Machine-learning estimates for real and hypothetical materials (not first-principles results)

[ML-r2SCAN+rVV10] ordered Sb2Se1.5S1.5 (P2_1/m), S_Se + Se_S antisite pair, charge: 0: formation energy of a pair of neighbouring anti-site defects = -0.04 eV
[ML-r2SCAN meta-GGA] PtSn on AlAs(110): energy per unit interface area = 0.78 J/m2
[ML-r2SCAN meta-GGA] TaNi12Al3 (P4/mmm): bulk elastic modulus = 213 GPa
[ML-r2SCAN meta-GGA] LuCuGe (P-62m), Cu_Ge + Ge_Cu antisite pair, charge: 0: formation energy of a pair of neighbouring anti-site defects = 1.65 eV